Estimates only: a machine-learned model predicted what each named method would give, and no value below is a calculation or measurement. Some random noise has been added.

Modelling Ir(001) on Ni2Si(210) (Co2Si structure) with an amount of F equivalent to 0.62 ML trapped beneath the film (remark: this method has passed no lab check, and failed one on pairs that react) with ML-r2SCAN+rVV10, one finds that the work of separation is about 1.38 J/m².
Estimated relaxed separation energy per unit area for the Ru(0001)/spinel-type MgGa2O4(001) junction incorporating 3.6 F atoms per square nanometre (remark: not checked against measurements) (ML-r2SCAN): about 0.6 J/m².
With exchange and correlation described by ML-r2SCAN+rVV10, the relaxed work of separation (impurity left on the energetically preferred surface) for an overlayer of Pb(111) on MgF2(110) (rutile structure) with 2.5 atoms of C per square nanometre at the buried interface (remark: this method failed a lab check: a work of adhesion's change between two substrates) is 0.3 J/m2.
In this work, the work of adhesion (energy per area to part the interface into relaxed surfaces, leaving the impurity where the energy is lower) for the interface between Rh(111) and PdCoO2(01-12) (delafossite structure) containing 8.7 H atoms per square nanometre (remark: not checked against measurements) at the ML-r2SCAN level is 1.4 J/m2.
For the Co(0001)/SiO2(101) (α-cristobalite structure) interface with 0.12 ML of H (remark: not checked against measurements), the ML-r2SCAN work of adhesion (energy per area to part the interface into relaxed surfaces, leaving the impurity where the energy is lower) is 0.1 J/m².
The table lists the ML-r2SCAN relaxed adhesion energy (work per area to split the interface, minimized over which surface keeps the impurity) for the Ru(0001)/delafossite-type PdCoO2(01-12) interface with 7.3 Cl atoms per square nanometre (remark: not checked against measurements) as 0.12 J/m².
Applied to an overlayer of Rh(001) on SiC(10-10) (4H structure) with N at 2/3 monolayer coverage at the buried interface (remark: this method failed its lab check), ML-r2SCAN+rVV10 gives the relaxed separation energy per unit area as 3.4 J/m2.
Density functional theory with ML-r2SCAN+rVV10 puts the work of separation (relaxed separated slabs minus the joined interface, per unit area, with the impurity on its preferred side) for Ag(001) in contact with C40-type TaSi2(11-21) across an interface containing F at a dose of 7.8e14 cm^-2 (remark: this method has passed no lab check, and failed one on pairs that react) at about 0.97 J/m².
With exchange and correlation described by ML-r2SCAN+rVV10, the relaxed work of adhesion for an interface holding an amount of H equivalent to 1/3 ML between Al(111) and Al-ended AlB2(0001) (aluminium diboride structure) (remark: this method has passed no lab check, and failed one on pairs that react) is 1.5 J/m2.
The ML-r2SCAN+rVV10 number for the relaxed work of adhesion of the Al3Sc(111)/TiSi2(111) (C49 structure) stack with 2.9 atoms/nm² of C between the layers (remark: this method has passed no lab check, and failed one on pairs that react) is 2.4 J/m².
The ML-r2SCAN+rVV10 work of adhesion (energy per area to part the interface into relaxed surfaces, leaving the impurity where the energy is lower) for a layer of Sn(100) on a substrate of YF3(010) (β-YF3 structure) with N at a coverage of 0.42 ML sandwiched between them (remark: this method failed a lab check: a work of adhesion's change between two substrates) is 0.49 J/m2.
The ML-r2SCAN+rVV10 number for the work of adhesion (energy per area to part the interface into relaxed surfaces, leaving the impurity where the energy is lower) of an overlayer of La(111) on TiN(001) (rock salt structure) with 12.3 atoms/nm² of O at the buried interface (remark: this method has passed no lab check, and failed one on pairs that react) is 1.3 J/m2.
Going by ML-r2SCAN+rVV10, the relaxed separation work for the NiAl(110)/WB(110) (α-MoB structure) junction incorporating 8.9e14 atoms/cm² of B (remark: this method has passed no lab check, and failed one on pairs that react) should be about 3.11 J/m².
Here the work of adhesion (energy per area to part the interface into relaxed surfaces, leaving the impurity where the energy is lower) for Nb(110) deposited over 3.0 atoms/nm² of C on NbO(110) (niobium monoxide structure) (remark: this method has passed no lab check, and failed one on pairs that react) is given by ML-r2SCAN+rVV10 as 3.47 J/m².
This section concerns an overlayer of Al(111) on B-ended HfB2(0001) (aluminium diboride structure) with Al at 0.89 monolayer coverage at the buried interface (remark: this method has passed no lab check, and failed one on pairs that react), whose relaxed film-substrate work of separation in ML-r2SCAN+rVV10 is 2.42 J/m2.
The relaxed work of separation that ML-r2SCAN assigns to Co(0001) on WO3(001) (monoclinic tungsten trioxide structure) with 5.5e14 atoms/cm² of B between them (remark: not checked against measurements) is 1.03 J/m2.
